Values estimated by a neural network for real and hypothetical materials (not first-principles results).

ML-r²SCAN gives the Ba impurity in Pd at T = 450 K a grain-boundary segregation free energy ΔG_seg of -1.49 eV. ML-r²SCAN gives the W impurity in Pd at T = 650 K a grain-boundary segregation free energy ΔG_seg of -0.15 eV. ML-r²SCAN predicts that the Sr impurity in Ag at T = 650 K has a grain-boundary segregation free energy ΔG_seg of -0.89 eV. ML-r²SCAN gives the Tc impurity in Ni at T = 550 K a grain-boundary segregation free energy ΔG_seg of -0.22 eV. ML-r²SCAN gives the Rh impurity in Pt at T = 650 K a grain-boundary segregation free energy ΔG_seg of 0.07 eV. ML-r²SCAN predicts that the Ti impurity in Cu at T = 750 K has a grain-boundary segregation free energy ΔG_seg of -0.43 eV. ML-r²SCAN predicts that Mg in Mo at 400 K has a grain-boundary segregation free energy ΔG_seg of -0.58 eV. ML-r²SCAN gives the F impurity in Mo at T = 650 K a grain-boundary segregation free energy ΔG_seg of -2.68 eV.